The ML-estimated bulk modulus of Hf1 Mg1 Ti1 Zr1 is roughly 80 GPa.